Formula, Space group, Case, Method, Remark, Result
YTeF, Cmcm, -, ML-HSE06, -, estimated band gap 2.11 eV
SMoO₆ (10-3) surface, P2₁, -, ML-r2SCAN+U, -, ionization potential 8.96 eV
strontium nickel oxide Sr₇NiO₈, R-3m, -, ML-PBEsol+U, -, electronic permittivity 4.08
tetragonal BiOBr (001)/rhombohedral KSmS₂ (0001) interface, -, -, ML-r2SCAN+rVV10, this method failed a lab check, work of separation 0.23 J/m²
gadolinium magnesium aluminum sulfide Gd₃MgAlS₇, Pm, -, ML-HSE06, -, estimated band gap 3.03 eV
TaNi3Ir4, I4/mmm, -, ML-r2SCAN, -, shear modulus 136 GPa
a-In₃₈.₁Si₁.₆O₆₀.₃, -, -, ML-r2SCAN+rVV10, a learned potential made the glass, Young's modulus 107 GPa
strontium cobalt indium oxide Sr₂CoInO₅, Cmc2₁, -, ML-r2SCAN+U, -, mean electron mass 21.3 electron masses
TiSi₂ (021) (Cmcm)/monoclinic La₂O₃ (010) interface, -, -, ML-r2SCAN+rVV10, this method failed a lab check, work of separation 1.26 J/m²
CaIrTeO₆, P312, -, ML-r2SCAN, -, energy of formation -1.58 eV per atom
Fr3Sc(AsO4)2, P-3, -, ML-r2SCAN, -, hole mass 8.7 m_e
Rb2K2ZrPo4, Pmmn, "(010) surface, from the bulk band edges", ML-r2SCAN, -, ionization potential 3.70 eV
La-Zr-Rh-In compound LaZrRh₂In₄, Amm2, -, ML-r2SCAN, -, bulk modulus 101 GPa
a-Al₂₄.₅Ca₈.₅Si₇.₂O₅₉.₈, -, -, ML-r2SCAN, a learned potential made the glass, estimated gap with tail states 4.20 eV
RhAu6Ga, Amm2, -, ML-r2SCAN, -, shear modulus 23.4 GPa
ordered W₀.₅Mo₀.₅Se₂, Cmm2, "Nb replacing W (Nb_W), growth conditions most conducive to defect formation", ML-r2SCAN+rVV10 with HSE06 band edges, further charges may be stable, formation energy with Fermi level in mid gap -0.42 eV